According to ML-DFT (r2SCAN), the (10-1) surface of MnBeCd2Ni2 (space group P-1) has a r²SCAN adsorption energy of C of 2.68 eV.

At the ML model of the study of adsorption in HSE06+D4 (starting from r2SCAN's structures) level, SnCrO2(001) surface (space group C2/m, #12) shows an adsorption energy ΔE_H calculated with HSE06+D4 of -0.42 eV.

According to ML-RPBE, Cu3V4S8(31-2) surface (space group Cm, #8) has a ΔE_NH* (RPBE) of 0.51 eV.

According to ML-RPBE, ScMn2P5(114) surface (space group I4/mmm, #139) has a ΔE_OH* (RPBE) of -0.66 eV.